Estimated by a model fitted to DFT

When a Cu(110) [Fm-3m]/Sb2Te3(0001) [R-3m] junction is calculated with ML-estimated r2SCAN+rVV10 (remark: this method failed a lab check: work of separation), the work of separation is 1.29 J m-2.